All results below come from a machine-learned surrogate that estimates what the named method would give; none is a calculation or measurement. Some random noise has been added.

For reference, the ML-predicted HSE06 pair dissociation energy (energy needed to split the neutral pair into isolated neutral defects) for the N_O substitutional defect in the first coordination shell of the W_i defect in SnO2 (P42/mnm) is 3.8 eV.
What does ML-predicted r2SCAN give for the interfacial dopant segregation energy of a single Ti interstitial at the interface of Si(001) with an overlayer of Na (remark: an idealized interface)? -1.30 eV.
Within ML-predicted HSE06, the binding energy (neutral pair relative to its separate neutral parts, positive if bound) for P at a site normally held by C and Li substituting for Si in adjacent positions in the 4H-SiC lattice comes to 4.1 eV.
At the ML-predicted HSE06 level, the neutral-pair binding energy for a single S atom replacing Se in the first coordination shell of Y occupying one Zn site in zinc-blende ZnSe is about 0.8 eV.
The short answer is that the ML-predicted HSE06 total binding energy (fully separated minus clustered, neutral charge states throughout) for a cluster of one As and two Zn substituted next to a vacancy in Ge is 3.8 eV.
The separation energy per unit area (after relaxation, impurity kept on the side that minimizes the energy) that ML-predicted r2SCAN assigns to Rh(111) on BeAl2O4(100) (olivine structure) with O at 0.33 monolayer coverage where the two meet (remark: not checked against measurements) is 0.97 J/m2.
The predicted incremental binding energy (separate cluster and interstitial minus the combined complex, all neutral) for a vacant site bordered by one C in substitutional positions in germanium after capturing the O interstitial, using ML-predicted HSE06, is about 1.8 eV.
Q: What is the ML-predicted HSE06 total binding energy (neutral cluster relative to all its separate neutral parts, positive if bound) for the dopant-decorated vacancy Be2Sb2V in Ge (Fd-3m)? A: 4.95 eV.
The ML-predicted r2SCAN result for the interfacial work of separation of Pd(001) bonded to Sr-ended SrHfO3(101) (orthorhombic perovskite structure) with Cl at a dose of 1.4e15 cm^-2 in between (remark: not checked against measurements) is 0.8 J/m2.
Checked the ML-predicted HSE06 binding energy (separated minus paired, all defects neutral) for SiGe (F-43m) containing substitutional Ru on the Ge site and a single Co interstitial as nearest neighbours and got about 1.19 eV.
Our ML-predicted r2SCAN estimate of the dopant segregation energy (positive if the dopant prefers the semiconductor interior to every interface site) for the amorphous Hf0.6Mg0.4O1.6/Si(001) heterointerface hosting B occupying one Si site (remark: an idealized interface; a learned potential made the glass) is -0.63 eV.
Entry for B-ended ZrB2(0001) (aluminium diboride structure) coated with Na(110), with 1.2e15 Al atoms per square centimetre at the boundary (remark: not checked against measurements): ML-predicted r2SCAN relaxed adhesion energy (work per area to split the interface, minimized over which surface keeps the impurity) = about 1.1 J/m2.
Using ML-predicted r2SCAN, we find that the bulk-to-interface transfer energy (dopant energy at the best interface site minus that in the semiconductor) for an interstitial Zn atom in the interfacial region of amorphous SiO2/Si(001) (remark: an idealized interface; a learned potential made the glass) is -0.5 eV.
Entry for Bi occupying one Ge site at the junction of Lu3Si5 and Ge(001) (remark: an idealized interface): ML-predicted r2SCAN energy of segregation (dopant at the optimal interface site minus dopant in the semiconductor) = -1.58 eV.
